Machine-learning estimates for materials that may not exist (not simulated directly):

At the ML-r²SCAN level, Sr₃YTe₄ [Cmmm] shows an electron-phonon resistivity at 300 K of 33.1 μΩ-cm.
At the ML-r²SCAN level, V₃Zn₂C [P4₁32] shows an electron-phonon resistivity at 300 K of 88 μΩ-cm.
At the ML-r²SCAN level, Ta₃Au₁₀C [R3m] shows an electron-phonon resistivity at 300 K of 46.2 μΩ-cm.
According to ML-r²SCAN, ErMn2Ge2 [I4/mmm] has an electron-phonon resistivity at 300 K of 81 μΩ-cm.
At the ML-r²SCAN level, Sc₅Bi₄S [Immm] shows an electron-phonon resistivity at 300 K of 49 μΩ-cm.
According to ML-GGA-PBEsol, Ca₁₅Fe₇Rh₇ [C2/m] has an electron-phonon resistivity at 300 K of 76 μΩ-cm.
According to ML-PBEsol + SOC, MgHfRhZn [F-43m] has an electron-phonon resistivity at 300 K of 27.3 μΩ-cm.
According to ML-PBEsol + SOC, Ge₂Se [P6₃/mmc] has an electron-phonon resistivity at 300 K of 53 μΩ-cm.
According to ML-r²SCAN, MnBe₂As₂ [P3̄m1] has an electron-phonon resistivity at 300 K of 43.7 μΩ-cm.
At the ML-r²SCAN level, Ho₂ZnAl₂B₇ [Amm2] shows an electron-phonon resistivity at 300 K of 13.1 μΩ-cm.
According to ML-r²SCAN, erbium disilicide (ErSi₂) [Cmcm] has an electron-phonon resistivity at 300 K of 19.7 μΩ-cm.
At the ML-r²SCAN level, Mn₂AlB₄ [Immm] shows an electron-phonon resistivity at 300 K of 21.5 μΩ-cm.
According to ML-r²SCAN, Pd₂Cu₅Ag [I4/mmm] has an electron-phonon resistivity at 300 K of 2.59 μΩ-cm.
At the ML-r²SCAN level, Ca₂LaPd₃Au₃ [P2/m] shows an electron-phonon resistivity at 300 K of 17.1 μΩ-cm.
At the ML-GGA-PBEsol level, Y₆PN₂S₂ [C2/m] shows an electron-phonon resistivity at 300 K of 42.4 μΩ-cm.
According to ML-r²SCAN, Ti₇GaN₈ [Fm3̄m] has an electron-phonon resistivity at 300 K of 36.8 μΩ-cm.
At the ML-GGA-PBEsol level, Sc₇Mn₂Cu₅Au [P1] shows an electron-phonon resistivity at 300 K of 75 μΩ-cm.
At the ML-r²SCAN level, HfZr₃WN₅ [Pmmn] shows an electron-phonon resistivity at 300 K of 35.4 μΩ-cm.
According to ML-GGA-PBEsol, Hf₁₁Ge₉C₃ [Cmcm] has an electron-phonon resistivity at 300 K of 56 μΩ-cm.
At the ML-GGA-PBEsol level, ordered La₃Ge₁.₅Sn₃.₅ [P6̄] shows an electron-phonon resistivity at 300 K of 75 μΩ-cm.
According to ML-GGA-PBEsol, Si4OsPdPt6 [I-4m2] has an electron-phonon resistivity at 300 K of 24.1 μΩ-cm.
According to ML-r²SCAN, Sc5Ti5Te8S8 [P31m] has an electron-phonon resistivity at 300 K of 133 μΩ-cm.
According to ML-PBEsol + SOC, Ni₇Al₁₂ [P1̄] has an electron-phonon resistivity at 300 K of 10.5 μΩ-cm.
According to ML-r²SCAN, Hf4Zr8In3N6 [I-4m2] has an electron-phonon resistivity at 300 K of 45.7 μΩ-cm.
At the ML-r²SCAN level, Ti₂Al₃Zn₃Ni₄Pt₄ [R3] shows an electron-phonon resistivity at 300 K of 47 μΩ-cm.
At the ML-GGA-PBEsol level, Gd₂Ni₃Si₅ [Ibam] shows an electron-phonon resistivity at 300 K of 28.8 μΩ-cm.
At the ML-PBEsol + SOC level, In₂Ni₃As₂Rh₃ [C222₁] shows an electron-phonon resistivity at 300 K of 41.5 μΩ-cm.
At the ML-r²SCAN level, Hf₃InC₂ MAX phase shows an electron-phonon resistivity at 300 K of 16.2 μΩ-cm.
According to ML-r²SCAN, V₃Sb [Pm3̄n] has an electron-phonon resistivity at 300 K of 94 μΩ-cm.
According to ML-GGA-PBEsol, ScZr7C8 [Fm-3m] has an electron-phonon resistivity at 300 K of 12.2 μΩ-cm.
According to ML-r²SCAN, BaCoSi₃ [I4mm] has an electron-phonon resistivity at 300 K of 34.4 μΩ-cm.
At the ML-r²SCAN level, LaCu₂Ag₂Pd [Cmcm] shows an electron-phonon resistivity at 300 K of 20.4 μΩ-cm.